crystal & functional & remark & CBO (second layer relative to the first layer) [eV] \\
\hline
CdMgS (Cd fraction 0.4375)/Al₀.₁₂₅Ga₀.₈₇₅As₀.₅₆₂₅P₀.₄₃₇₅ heterojunction, coherently strained to (001)-oriented Zn₀.₇₅Cd₀.₂₅Se & ML-HSE06 with spin–orbit coupling & this method failed a lab check & 0.2 \\
In₀.₁₈₇₅Ga₀.₈₁₂₅As₀.₆₂₅Sb₀.₃₇₅/InP heterojunction, coherently strained to (001)-oriented InP & ML-HSE06 with spin–orbit coupling & this method failed a lab check & 0.0 \\
InSb/InAlAs (In fraction 0.875) heterojunction, coherently strained to (001)-oriented GaAs & ML-HSE06 with spin–orbit coupling & this method failed a lab check & 0.0 \\
InAlP (In fraction 0.8125)/SiGe (Ge fraction 0.875) heterojunction, coherently strained to (001)-oriented GaAs₀.₁₈₇₅P₀.₈₁₂₅ & ML-HSE06 with spin–orbit coupling & this method failed a lab check & 0.0 \\
GaAs/ZnS0.5625Te0.4375 on InP(001) & ML-HSE06 with spin–orbit coupling & this method failed a lab check & 0.6 \\
GaAsSb (Sb fraction 0.875)/Al₀.₅Ga₀.₅As₀.₁₂₅Sb₀.₈₇₅ heterojunction, coherently strained to (001)-oriented GaSb & ML-HSE06 with spin–orbit coupling & this method failed a lab check & 0.5 \\
AlAsP (P fraction 0.125)/Hg₀.₃₁₂₅Cd₀.₆₈₇₅S₀.₆₂₅Se₀.₃₇₅ heterojunction, coherently strained to (110)-oriented In₀.₆₂₅Al₀.₃₇₅As & ML-HSE06 with spin–orbit coupling & this method failed a lab check & -1.0 \\
Si0.03125Ge0.96875/Ge on Si(001) & ML-HSE06 with spin–orbit coupling & this method failed a lab check & 0.0 \\
InAlAs (In fraction 0.75)/InGaP (In fraction 0.875) heterojunction, coherently strained to (001)-oriented InP & ML-HSE06 with spin–orbit coupling & this method failed a lab check & 0.1 \\
GeSn (Sn fraction 0.0625)/Al₀.₁₂₅Ga₀.₈₇₅P₀.₅Sb₀.₅ heterojunction, coherently strained to (001)-oriented Si₀.₃₇₅Ge₀.₆₂₅ & ML-HSE06 with spin–orbit coupling & this method failed a lab check & 0.2 \\
GaAsSb (Sb fraction 0.25)/In₀.₉₃₇₅Ga₀.₀₆₂₅As₀.₇₅P₀.₂₅ heterojunction, coherently strained to (001)-oriented InP & ML-HSE06 with spin–orbit coupling & this method failed a lab check & -0.3 \\
InGaN (In fraction 0.375)/InAlN (In fraction 0.1875) heterojunction, coherently strained to (0001)-oriented GaN & ML-HSE06 with spin–orbit coupling & this method failed a lab check & 1.3 \\
CdSSe (Se fraction 0.5)/InAs heterojunction, coherently strained to (001)-oriented InP & ML-HSE06 with spin–orbit coupling & this method failed a lab check & -0.2 \\
ZnSTe (Te fraction 0.375)/InAlP (In fraction 0.5) heterojunction, coherently strained to (001)-oriented MgS & ML-HSE06 with spin–orbit coupling & this method failed a lab check & -0.1 \\
GaAsP (P fraction 0.8125)/In₀.₆₂₅Ga₀.₃₇₅As₀.₅P₀.₅ heterojunction, coherently strained to (001)-oriented InP & ML-HSE06 with spin–orbit coupling & this method failed a lab check & -0.2 \\
In0.5Al0.0625Ga0.4375As/InAs0.125P0.875 on GaSb(001) & ML-HSE06 with spin–orbit coupling & this method failed a lab check & 0.3 \\
In₀.₅Al₀.₁₈₇₅Ga₀.₃₁₂₅As/CdSTe (Te fraction 0.125) heterojunction, coherently strained to (001)-oriented In₀.₁₈₇₅Al₀.₈₁₂₅As & ML-HSE06 with spin–orbit coupling & this method failed a lab check & -0.3 \\
AlAs/In0.1875Al0.8125As0.8125Sb0.1875 on ZnSe(001) & ML-HSE06 with spin–orbit coupling & this method failed a lab check & 0.0 \\
In0.5625Al0.4375As/In0.3125Al0.6875As on InP(001) & ML-HSE06 with spin–orbit coupling & this method failed a lab check & 0.4 \\
Hg₀.₆₈₇₅Mg₀.₃₁₂₅Se₀.₁₈₇₅Te₀.₈₁₂₅/MgTe heterojunction, coherently strained to (001)-oriented CdTe & ML-HSE06 with spin–orbit coupling & this method failed a lab check & 1.7 \\
InGaAs (In fraction 0.25)/ZnMgSe (Zn fraction 0.5) heterojunction, coherently strained to (001)-oriented In₀.₆₈₇₅Ga₀.₃₁₂₅As & ML-HSE06 with spin–orbit coupling & this method failed a lab check & 0.8 \\
AlAsP (P fraction 0.4375)/InAlP (In fraction 0.625) heterojunction, coherently strained to (001)-oriented AlP₀.₆₈₇₅Sb₀.₃₁₂₅ & ML-HSE06 with spin–orbit coupling & this method failed a lab check & 0.4 \\
ZnCdSe (Zn fraction 0.5625)/InGaSb (In fraction 0.1875) heterojunction, coherently strained to (001)-oriented AlSb & ML-HSE06 with spin–orbit coupling & this method failed a lab check & 0.3 \\
InAlAs (In fraction 0.5)/In₀.₅Al₀.₁₈₇₅Ga₀.₃₁₂₅As heterojunction, coherently strained to (001)-oriented InP & ML-HSE06 with spin–orbit coupling & this method failed a lab check & -0.3 \\
In₀.₁₂₅Al₀.₃₁₂₅Ga₀.₅₆₂₅As₀.₃₇₅P₀.₆₂₅/In₀.₁₈₇₅Ga₀.₈₁₂₅As₀.₄₃₇₅P₀.₅₆₂₅ heterojunction, coherently strained to (110)-oriented MgS & ML-HSE06 with spin–orbit coupling & this method failed a lab check & -0.2 \\
AlSb/Al0.0625Ga0.9375Sb on InP(001) & ML-HSE06 with spin–orbit coupling & this method failed a lab check & 0.1 \\
InGaAs (In fraction 0.6875)/Al₀.₁₈₇₅Ga₀.₈₁₂₅As₀.₈₇₅P₀.₁₂₅ heterojunction, coherently strained to (110)-oriented GaAs & ML-HSE06 with spin–orbit coupling & this method failed a lab check & 0.6 \\
In0.5625Al0.4375As/InAs0.4375P0.5625 on In0.625Al0.375As(001) & ML-HSE06 with spin–orbit coupling & this method failed a lab check & -0.3 \\
InGaSb (In fraction 0.1875)/ZnTe heterojunction, coherently strained to (001)-oriented GaSb & ML-HSE06 with spin–orbit coupling & this method failed a lab check & 0.7 \\
In0.0625Al0.8125Ga0.125N/In0.1875Al0.6875Ga0.125N on AlN(0001) & ML-HSE06 with spin–orbit coupling & this method failed a lab check & -0.7 \\
ZnCdSe (Zn fraction 0.125)/In₀.₅₆₂₅Al₀.₄₃₇₅As₀.₈₇₅P₀.₁₂₅ heterojunction, coherently strained to (001)-oriented InP & ML-HSE06 with spin–orbit coupling & this method failed a lab check & 0.5 \\
In0.9375Ga0.0625As0.1875P0.8125/InAs on InAs(001) & ML-HSE06 with spin–orbit coupling & this method failed a lab check & -0.4 \\